{"compound": "LiO6Sr2Tc", "space_group": "I4/m", "method": "ML-r²SCANh", "remark": "without LO-TO splitting", "highest zone-center phonon [cm-1]": 816}
{"compound": "Ga2Ir2Zr", "space_group": "Immm", "method": "ML-DFT-r2SCAN", "remark": "without LO-TO splitting", "highest zone-center phonon [cm-1]": 255}
{"compound": "Nb9Cr6Pt2O19", "space_group": "P1", "method": "ML-DFT-r2SCAN", "remark": "without LO-TO splitting", "highest zone-center phonon [cm-1]": 687}
{"compound": "Fr2KCeF6", "space_group": "Fm-3m", "method": "ML-r²SCAN+U", "remark": "without LO-TO splitting", "highest zone-center phonon [cm-1]": 427}
{"compound": "KNaGa2Te4", "space_group": "C2/c", "method": "ML-r²SCAN+rVV10", "remark": "without LO-TO splitting", "highest zone-center phonon [cm-1]": 240}
{"compound": "Cu5O13Sc6V", "space_group": "C2", "method": "ML-r²SCAN+U", "remark": "without LO-TO splitting", "highest zone-center phonon [cm-1]": 697}
{"compound": "Cs3KO4Sn", "space_group": "P-1", "method": "ML-DFT-HSE06", "remark": "without LO-TO splitting", "highest zone-center phonon [cm-1]": 635}
{"compound": "FInMg2O3", "space_group": "P4/nmm", "method": "ML-DFT-r2SCAN", "remark": "without LO-TO splitting", "highest zone-center phonon [cm-1]": 671}
{"compound": "HfPdS2", "space_group": "P3m1", "method": "ML-r²SCAN+rVV10", "remark": "without LO-TO splitting", "highest zone-center phonon [cm-1]": 384}
{"compound": "Cu2MgTe3", "space_group": "Cc", "method": "ML-r²SCAN+rVV10", "remark": "without LO-TO splitting", "highest zone-center phonon [cm-1]": 251}
{"compound": "Ca(BC4N4)2·3H2O", "space_group": "P-1", "method": "ML-r²SCAN+rVV10", "remark": "without LO-TO splitting", "highest zone-center phonon [cm-1]": 3458}
{"compound": "BaF8LiNp", "space_group": "P1", "method": "ML-DFT-r2SCAN", "remark": "without LO-TO splitting", "highest zone-center phonon [cm-1]": 584}
{"compound": "H10C11N4", "space_group": "P-1", "method": "ML-r²SCAN+rVV10", "remark": "without LO-TO splitting", "highest zone-center phonon [cm-1]": 3424}
{"compound": "BaMg(SeO3)2", "space_group": "P21/c", "method": "ML-DFT-r2SCAN", "remark": "without LO-TO splitting", "highest zone-center phonon [cm-1]": 859}
{"compound": "Ir2MgS4", "space_group": "Fd-3m", "method": "ML-DFT-r2SCAN", "remark": "without LO-TO splitting", "highest zone-center phonon [cm-1]": 405}
{"compound": "NaSn(As2O4)F·H2O", "space_group": "P-1", "method": "ML-r²SCAN+rVV10", "remark": "without LO-TO splitting", "highest zone-center phonon [cm-1]": 3366}
{"compound": "Al2BeN4Si", "space_group": "Pmn2_1", "method": "ML-DFT-r2SCAN", "remark": "without LO-TO splitting", "highest zone-center phonon [cm-1]": 915}
{"compound": "I9Rb3V2", "space_group": "R-3", "method": "ML-r²SCAN+U+rVV10", "remark": "without LO-TO splitting", "highest zone-center phonon [cm-1]": 219}
{"compound": "Ta2V4Zn6Co3O24", "space_group": "C2/c", "method": "ML-DFT-r2SCAN", "remark": "without LO-TO splitting", "highest zone-center phonon [cm-1]": 866}
{"compound": "Am3Ba6Ga5O4", "space_group": "R-3c", "method": "ML-DFT-r2SCAN", "remark": "without LO-TO splitting", "highest zone-center phonon [cm-1]": 355}
{"compound": "CeRb2Se4Sn", "space_group": "P3m1", "method": "ML-r²SCAN+rVV10", "remark": "without LO-TO splitting", "highest zone-center phonon [cm-1]": 206}
{"compound": "RbMg4(AsO4)3", "space_group": "P63", "method": "ML-r²SCAN0", "remark": "without LO-TO splitting", "highest zone-center phonon [cm-1]": 959}
{"compound": "FeNPTh", "space_group": "P4/nmm", "method": "ML-DFT-r2SCAN", "remark": "without LO-TO splitting", "highest zone-center phonon [cm-1]": 610}
{"compound": "Al6Ca4O12Se", "space_group": "I-43m", "method": "ML-DFT-r2SCAN", "remark": "without LO-TO splitting", "highest zone-center phonon [cm-1]": 903}